None of the values below was calculated or measured; each is a machine-learned estimate of what the named method would yield. Some random noise has been added.

For the segregation energy of an extra Cr atom between lattice sites placed at the TiIr-on-Si (001) interface (remark: an idealized interface), ML-estimated DFT-r2SCAN yields -2.0 eV.
We report the ML-estimated DFT-r2SCAN interface segregation energy (referenced to the dopant inside the semiconductor, negative if the best interface site attracts it) for one C atom in an interstitial position placed at the PtIn2-on-Si (111) interface (remark: an idealized interface) as about -2.0 eV.
The interface segregation energy for the C_Si substitutional defect in the interfacial region of V3Ge/Si (111) (remark: an idealized interface), according to ML-estimated DFT-r2SCAN, is -1.4 eV.
The ML-estimated DFT-r2SCAN value of the interfacial segregation energy for Mg substituting for Si at the plane of contact between VGe2 and Si (110) (remark: an idealized interface) is -2.5 eV.
The ML-estimated DFT-r2SCAN data give the segregation energy (minimum dopant energy over interface sites minus its energy within the semiconductor) for a single Fe interstitial in the interfacial region of Ti/Ge (110) (remark: an idealized interface) as about -2.68 eV.
Modelling interstitial S at the boundary between Si (001) and a film of ScNiGa2 (relaxed from COD 1522446) (remark: an idealized interface) with ML-estimated DFT-r2SCAN, one finds that the dopant segregation energy is -2.60 eV.
Result for an extra Mo atom between lattice sites at the Ge (001) face beneath a layer of La5Si3 (remark: an idealized interface), ML-estimated DFT-r2SCAN level, energy of segregation (dopant at the optimal interface site minus dopant in the semiconductor): about -2.9 eV.
The ML-estimated DFT-r2SCAN result for the segregation energy per atom (most stable interface position minus a position inside the semiconductor) of an interface between LaGe (relaxed from COD 7222537) and Si (001) containing the H interstitial (remark: an idealized interface) is about -2.0 eV.
[ML-estimated DFT-r2SCAN] The segregation energy per atom (most stable interface position minus a position inside the semiconductor) for a-Ho2Si2O7 on Si (001) with the Cl_i defect at the interface (remark: an idealized interface; a learned potential made the glass) is -2.9 eV.
